Surrogate-model predictions for real and hypothetical materials:

* BCo(MnO3)F2 [P63]: ML-r²SCAN+U and HSE06 longitudinal piezoelectric e constant maximised over direction 0.28 C m⁻²
* RhPt₄Ag₂Ga₄Ba₇ [P4̄3m, cubic]: ML-r2SCAN meta-GGA reflectivity at 650 nm 49.3 %
* MgZn7Te8 [F-43m], Zn on Te's site: ML-HSE06 hybrid DFT (remark: further charges may be stable) trap depth Ec − Et (0/1+) 1.26 eV
* Zr₂MgO₅ [Cmcm, orthorhombic]: ML-r2SCAN meta-GGA r2SCAN band gap before spin-orbit correction 5.00 eV
* Im-3m V(100) on Fm-3m LaTe(100): ML-r²SCAN+rVV10 work function of the film minus that of the substrate 1.04 eV
* PdYSc [P4mm, tetragonal]: ML-r2SCAN meta-GGA lowest-energy plasmon 11.5 eV
* Zn₂Co₄YGe₄ [R3̄, rhombohedral]: ML-r2SCAN meta-GGA average interband ε₂ between 800 and 2500 nm 24.1
* Rb5Na6B11O22 [C2]: ML-r2SCAN meta-GGA electron Fröhlich coupling constant 4.4
* Ta₄Sr₃Ba₃O₁₅ [Cmme, orthorhombic]: ML-r2SCAN meta-GGA mass per unit volume 7.56 g cm⁻³
* In0.5Ga0.5As/Hg0.4375Zn0.5625S0.875Se0.0625Te0.0625 on GaAs(110): ML-HSE06 + SOC predicted Eg(second layer) 1.47 eV
* ZrThBa₂O₆ [C2/m, monoclinic]: ML-r²SCAN shifted to the HSE06 gap refractive index at 589 nm 2.03
* HfSr₃C₃ [P6₃/m, hexagonal]: ML-r2SCAN meta-GGA universal anisotropy index A^U 1.58
* Bi₁₁Li₆K₅O₂₂ [C2, monoclinic]: ML-r2SCAN meta-GGA square of the maximum thickness-mode electromechanical coupling factor 1.12 %
* BaPdF₆ [P3̄1c, trigonal]: ML-r2SCAN meta-GGA lattice vibrational free energy at 50 K 50.6 meV atom⁻¹
* Ni2PtSn [P4/mmm]: ML-r2SCAN meta-GGA minimum plasma energy ħω_p 2.02 eV
* VNpO₃ [Pnma, orthorhombic]: ML-HSE06 hybrid DFT optical index n 2.46
* TiZrSe₃ [R3̄, rhombohedral]: ML-r2SCAN meta-GGA 44 component of the elastic stiffness tensor in Voigt notation 49.8 GPa
* Ga₃MgY₄ [R3̄m, rhombohedral]: ML-r2SCAN meta-GGA ρ0 × λ 24.2 ×10⁻¹⁶ Ω m²
* spinel Al₂HgSe₄: ML-HSE06 hybrid DFT predicted smallest direct band-gap energy Eg,dir 1.48 eV
* LiI(100) grown on hexagonal ZnS(101̄0): ML-r²SCAN+rVV10 interface dipole potential -0.72 eV
* In₂Mn₃Si₃ [Pm3̄m, cubic]: ML-r2SCAN meta-GGA heat capacity per unit mass at constant volume and 298 K 0.384 J/g·K
* LaGeS3 [P21/c]: ML-r²SCAN + SOC linear spin-splitting coefficient for holes 0.0000 eV Å
* CaRuRhGe2 [I-4m2]: ML-r2SCAN meta-GGA net magnetization 0.036 T
* Fe₇BaAs₁₆ [P2/m, monoclinic]: ML-r2SCAN meta-GGA abs(P(EF)) 0.5 %